Learned estimates of DFT results:

We ran ML-r2SCAN+rVV10 on V3Sb(110) [Pm-3n]/HgCdO2(11-1) [C2/m] and found that its interface dipole is -0.47 eV.